- Ba8PtCu2 (C2/m): ML-DFT-r2SCAN spin-orbit-corrected cohesive energy E_coh 2.87 eV per atom
- Rb2NaTlCl4 (P2/m): ML-r2SCAN+rVV10 spin-orbit-corrected cohesive energy E_coh 3.12 eV per atom
- Cs2HgSiTe4 (I-42m): ML-r2SCAN+rVV10 spin-orbit-corrected cohesive energy E_coh 2.67 eV per atom
- Hf4MgSc3 (P4/mmm): ML-DFT-r2SCAN spin-orbit-corrected cohesive energy E_coh 4.65 eV per atom
- trigonal SrYPt2P2 (P-3m1): ML-DFT-r2SCAN spin-orbit-corrected cohesive energy E_coh 5.22 eV per atom
- rhombohedral Ca2Al7Ga2 (R3m): ML-DFT-r2SCAN spin-orbit-corrected cohesive energy E_coh 3.35 eV per atom
- monoclinic Mn2Bi3Te (Pm): ML-DFT-r2SCAN spin-orbit-corrected cohesive energy E_coh 2.42 eV per atom
- rhombohedral MnSn4O4(PO4)5 (R-3): ML-r2SCAN+rVV10 spin-orbit-corrected cohesive energy E_coh 5.06 eV per atom
- cubic BaTaZn4W (P-43m): ML-DFT-r2SCAN spin-orbit-corrected cohesive energy E_coh 3.18 eV per atom
- Y3TiS2 (P-3m1): ML-DFT-r2SCAN spin-orbit-corrected cohesive energy E_coh 5.24 eV per atom
- rhombohedral La8Ge3Te5 (R-3m): ML-r2SCAN+rVV10 spin-orbit-corrected cohesive energy E_coh 5.13 eV per atom
- monoclinic Cs2NaAt8 (C2/m): ML-DFT-r2SCAN spin-orbit-corrected cohesive energy E_coh 1.68 eV per atom